compound; space group; functional; interband contribution to ε2 at 1.5 eV
Cu₃GaY₄; P4/mmm; ML-r2SCAN; 14.5
Mg₃AsO; Pm3̄m; ML-r2SCAN; 4.83
Ge₂Au₉Zn₃; C222; ML-r2SCAN; 32.3
Ga₅Au₆Li; C2/m; ML-r2SCAN; 31.2
FeHfCAs; P6₃mc; ML-r2SCAN; 21.9
PtMnHf₂; P4/mmm; ML-r2SCAN; 19.1
TiWSi4; C2/m; ML-r2SCAN; 16.2
Ga₆Ni₄Ba; P6̄m2; ML-r2SCAN; 25.7